Estimates, from a fitted model

# ML-estimated band gap [electronvolts]; ML-estimated formation enthalpy [eV/atom]; ML-estimated optical dielectric constant
Li<sub>2</sub>ZrSe<sub>3</sub>, 1.82 -1.51 7.6
Co<sub>0.1</sub>Cu<sub>0.9</sub>AlSeS, 2.53 -0.86 6.0
Tl<sub>0.96</sub>Rb<sub>0.04</sub>AgTe, 0.69 -0.24 14.0
In<sub>1.2</sub>Ga<sub>2.8</sub>SnSe<sub>7</sub>, 2.23 -0.66 7.0
Hg<sub>0.03</sub>Cd<sub>0.97</sub>S, 2.30 -0.76 5.3
Nd3BSe3O3, 2.02 -2.73 5.8
Ag<sub>3</sub>P<sub>0.9</sub>Zr<sub>0.1</sub>S<sub>4</sub>, 2.31 -0.32 6.1
Sr2NbReO6, 0.63 -2.77 6.0
GaN<sub>0.13</sub>P<sub>0.87</sub>, 1.89 -0.49 9.0
CrV(TeO<sub>4</sub>)<sub>2</sub>, 2.14 -1.74 5.0
Ca<sub>2</sub>AsO<sub>3</sub>P, 2.69 -2.58 4.36
Na<sub>5</sub>AgSn<sub>2</sub>S<sub>7</sub>, 2.53 -0.93 4.30
GaKTe<sub>4</sub>Zn<sub>2</sub> (I-42m), 1.52 -0.67 6.9
Eu<sub>3</sub>HoScCr<sub>3</sub>O<sub>15</sub>, 1.69 -2.91 4.88
Ba2GeO4, 5.10 -2.83 3.43
BaTmTaSe<sub>2</sub>N<sub>2</sub>, 1.75 -1.70 6.7